| Crystal | Symmetry | Method | Formation energy [eV atom⁻¹] |
|---|---|---|---|
| C10H13NO | P1, triclinic | ML-r2SCAN+rVV10 | -0.14 |